Within ML-r2SCAN+U, Ra4FeGa3O10 (P21/c) is found to have a mh of 21.7 m_0.
CdGa2GeN4 (I-42m) (carriers: holes) was studied in ML-HSE06 with spin-orbit coupling where it matters, averaged at 300 K, where its HSE06 mean hole effective mass mh* equals 0.98 m_0.